Machine-learning estimates, not calculations

At the ML-HSE06 level, substitutional oxygen complexed with iron in an interstitial position in cubic diamond (C) shows a binding energy (positive if they attract) (O_C(0) + Fe_i(+1) → O_C–Fe_i(+1)) of 2.99 eV.
According to ML-estimated HSE06, tellurium substituting for oxygen complexed with carbon in an interstitial position in MgO (space group #225) (remark: shallow levels aren't counted) has a transition level above valence band (+1/0) of 3.39 eV.
According to ML-r2SCAN, cobalt hopping between interstitial positions in bixbyite Sc2O3 (+1 charge state) has a migration barrier of 1.36 eV.
At the surrogate HSE06 level, palladium substituting for germanium complexed with tin substituting for germanium in zinc-blende SiGe (long-range-ordered alloy) shows a binding energy (positive if they attract) (Pd_Ge(-2) + Sn_Ge(0) → Pd_Ge–Sn_Ge(-2)) of 0.02 eV.
At the estimated HSE06 level, copper in an interstitial position complexed with hydrogen in an interstitial position in c-Si shows a binding energy (positive if they attract) (between neutral defects) of 1.68 eV.
According to ML-HSE06, manganese in an interstitial position complexed with a sulfur interstitial in tungstenite (WS2) (space group #194) (remark: shallow levels aren't counted) has a transition level above valence band (+1/0) of 1.28 eV.
At the surrogate HSE06 level, lithium substituting for aluminum complexed with yttrium substituting for aluminum in alpha-Al2O3 (space group #167) shows a binding energy (positive if they attract) (Fermi level at the valence band's top) of 0.43 eV.
According to ML-predicted HSE06, Cd on Ga's site next to Ga on As's site in zinc-blende GaAs (space group F-43m) has a binding energy (positive if they attract) (between neutral defects) of 1.04 eV.
At the ML-HSE06 level, fluorine substituting for oxygen complexed with niobium substituting for hafnium in baddeleyite-type HfO2 shows a binding energy (positive if they attract) (between neutral defects) of 1.45 eV.
At the ML-estimated HSE06 level, tantalum substituting for silicon complexed with yttrium substituting for silicon in sinoite (Si2N2O) shows a binding energy (positive if they attract) (Ta_Si(+1) + Y_Si(-1) → Ta_Si–Y_Si(0)) of 1.03 eV.
According to ML-predicted HSE06, vanadium substituting for silicon complexed with copper in an interstitial position in 4H-SiC (space group #186) has a binding energy (positive if they attract) (vanadium_Si(-1) + Cu_i(-1) → vanadium_Si–Cu_i(-2)) of 0.51 eV.
At the estimated r2SCAN level, B migration by the interstitial mechanism in ZrO2 (space group P21/c) (monoclinic, charge -1) shows a migration barrier of 1.68 eV.
According to ML-HSE06, Sn on Al's site next to interstitial Fe in wurtzite AlN (space group P63mc) has a binding energy (positive if they attract) (Sn_Al(+1) + Fe_i(+1) → Sn_Al–Fe_i(+2)) of -0.6 eV.
According to surrogate HSE06, Sr on Si's site next to Sr on Si's site in beta-Si3N4 (space group P63/m) has a binding energy (positive if they attract) (Sr_Si(0) + Sr_Si(+1) → Sr_Si–Sr_Si(+1)) of 2.12 eV.
According to surrogate HSE06, silver substituting for hafnium complexed with strontium substituting for zirconium in HfZrO4 (space group #7) (long-range-ordered alloy) (remark: shallow levels aren't counted) has a transition level above valence band (0/-1) of 0.85 eV.
According to ML-r2SCAN, vacancy-mediated vanadium diffusion on the germanium sublattice in diamond-cubic Ge (neutral) has a migration barrier of 1.28 eV.
At the ML-r2SCAN level, S migration by the interstitial mechanism in ZnTe (space group F-43m) (zinc-blende, charge 0) shows a migration barrier of 0.6 eV.
According to ML-estimated HSE06, carbon substituting for nitrogen complexed with manganese in an interstitial position in wurtzite GaN (space group #186) has a binding energy (positive if they attract) (Fermi level at the conduction band's bottom) of 0.32 eV.
At the surrogate HSE06 level, lanthanum substituting for zinc complexed with rhenium substituting for zinc in InGaZnO4 (space group #10) (long-range-ordered alloy) (remark: shallow levels aren't counted) shows a transition level above valence band (+3/+2) of 2.28 eV.
At the surrogate HSE06 level, cobalt in an interstitial position complexed with vanadium in an interstitial position in wurtzite BeO (remark: shallow levels aren't counted) shows a transition level above valence band (+1/0) of 6.75 eV.
At the ML-HSE06 level, carbon substituting for lanthanum complexed with copper in an interstitial position in hexagonal La2O3 (remark: shallow levels aren't counted) shows a transition level above valence band (-3/-4) of 4.16 eV.
According to ML-HSE06, boron substituting for calcium complexed with bromine substituting for fluorine in cubic CaF2 has a binding energy (positive if they attract) (Fermi level at mid-gap) of 1.72 eV.
At the surrogate HSE06 level, boron substituting for gallium complexed with beryllium substituting for gallium in GaSb-I shows a binding energy (positive if they attract) (between neutral defects) of -0.08 eV.
According to ML-HSE06, niobium substituting for boron complexed with hydrogen in an interstitial position in h-BN has a binding energy (positive if they attract) (Fermi level at the conduction band's bottom) of 0.73 eV.